tetragonal RuIr<sub>5</sub>In<sub>4</sub> in P4/mmm
functional: ML-r²SCAN
elastic stiffness constant C<sub>12</sub>: 143 GPa

cubic Rb<sub>2</sub>KFeCl<sub>6</sub> in Fm-3m
functional: ML-r2SCAN+U
universal elastic anisotropy index: 1.89

rhombohedral CdNi<sub>3</sub>XeO<sub>8</sub> in R-3m
functional: ML-r2SCAN+U
minimum lattice thermal conductivity: 1.06 W/mK

triclinic ordered Os<sub>2</sub>Ga<sub>0.5</sub>Al<sub>0.5</sub> in P-1, neutral missing Os atom, Os-rich limit
functional: ML-r²SCAN
change in total magnetic moment: 0.00 μB

trigonal Tm<sub>2</sub>O<sub>2</sub>(TeN<sub>2</sub>) in P-3m1
functional: ML-r²SCAN
electron Fröhlich parameter α<sub>e</sub>: 1.47

Mn3SnAlGeO8 in R3m
functional: ML-r2SCAN+U
average volume per atom: 11.8 Å³/atom

trigonal Y<sub>7</sub>Ti<sub>6</sub>Ni<sub>6</sub>Sn<sub>4</sub> in P3m1
functional: ML-r²SCAN
elastic stiffness constant C<sub>13</sub>: 58 GPa

tetragonal BaLa<sub>2</sub>Ga<sub>2</sub>O<sub>7</sub> in P4<sub>2</sub>/mcm
functional: ML-r2SCAN+U and HSE06
phonon contribution to the static permittivity: 20.7

monoclinic Sr<sub>2</sub>SnZrO<sub>6</sub> in P2<sub>1</sub>/c
functional: ML-r2SCAN with spin–orbit coupling
spin-splitting coefficient α<sub>VB</sub>: 0.0000 eV Å

tetragonal La<sub>2</sub>MnIr<sub>4</sub>As<sub>3</sub> in P-4m2
functional: ML-r²SCAN
imaginary part of the interband dielectric function at 1.25 eV: 21.5

cubic SnPdTe in P2<sub>1</sub>3
functional: ML-r2SCAN+rVV10
reflectance (λ = 450 nm): 58.5 %

P-6m2 InSe(0001)/I-42d CuInSe<sub>2</sub>(110) interface
functional: ML-r2SCAN+rVV10 with HSE06 band edges
electron barrier from CuInSe<sub>2</sub> into InSe: 0.18 eV

MnNbO3 in P-1, at 300 K
functional: ML-r2SCAN+U
percentage contribution of tunneling to thermal conductivity: 5.1

orthorhombic Li<sub>4</sub>BaAl<sub>2</sub>P<sub>4</sub> in Immm
functional: ML-HSEsol, of the electrons alone, at long wavelengths
birefringence δ: 0.110

Rb2MnBr3Cl in Amm2
functional: ML-r2SCAN+rVV10
valence-band density-of-states effective mass: 5.7 m0

orthorhombic barium tellurite (BaTeO<sub>3</sub>) in Pnma
functional: ML-r2SCAN and r2SCAN+rVV10
electronic polarizability volume: 10.1 Å³ per formula unit